crystal	space group	case	method	remark	result
yttrium hafnium germanide YHfGe2	Pmn2_1	(112) face	ML-r²SCAN	-	work function 4.01 eV
ZnO(0001)–La2Sb interface	-	-	ML-r²SCAN with HSE06 band edges	this method failed a lab check	Schottky barrier to the conduction band -0.50 eV
bilayer of As2SO6	-	-	ML-r²SCAN+rVV10	this method failed a lab check	work of adhesion 0.315 J/m²
AlAs0.8125Sb0.1875/Al0.375Ga0.625Sb, strained to GaSb (110)	-	-	ML-HSE06 + SOC	this method failed a lab check	E_v(AlAs0.8125Sb0.1875) - E_v(Al0.375Ga0.625Sb) -0.57 eV
KZnHF2	P4/mbm	-	ML-r²SCAN+rVV10	-	heat of formation -1.99 eV per atom
Cr4FeK4O18Sc2Ta	P2	-	ML-r²SCAN+U+rVV10	-	predicted band-gap energy 0.48 eV
Ag3AuMn3Pd12Ti	P2_1/m	-	ML-r²SCAN	-	plasma energy ħω_p 3.43 eV
BiCuTiO4	Pc	-	ML-GW (G0W0@r²SCAN)	-	predicted band-gap energy 1.81 eV
scandium platinum antimonide ScPtSb	F-43m	N on the Sb site, Δμ at the growth limit of lowest defect ΔH_f	ML-r²SCAN with HSE06 band edges	further charges may be stable	formation energy (E_F = E_g/2) 4.85 eV
amorphous silicon yttrium zirconium oxide (Y/(Si+Y+Zr) = 0.29, Zr/(Si+Y+Zr) = 0.24)	-	-	ML-r²SCAN+rVV10	a learned potential made the glass	elastic modulus 95 GPa
film of C2/c VS4(11-1) on Ibam SiS2(110)	-	-	ML-r²SCAN+rVV10 with HSE06 band edges	-	E_v(VS4) - E_v(SiS2) 1.37 eV
manganese copper tin carbide MnCu4Sn2C	Fm-3m	-	ML-r²SCAN	without LO-TO splitting	highest-frequency Γ mode without LO–TO splitting 506 cm^-1
CO5Th2	Cmcm	-	ML-r²SCAN	-	electron effective mass m* 2.48 m_e
LiNb3Rh4 intermetallic	I4/mmm	(213) face	ML-r²SCAN	-	work function 4.02 eV
Hg in Au at 750 K	-	-	ML-r²SCAN	-	intergranular segregation free energy -0.26 eV
a-Sr0.8Sc0.2O0.8N0.2/4H-SiC stack	-	-	ML-r²SCAN with hybrid band edges	a learned potential made the glass; this method failed a lab check	conduction band offset (Sr0.8Sc0.2O0.8N0.2 relative to 4H-SiC) -0.63 eV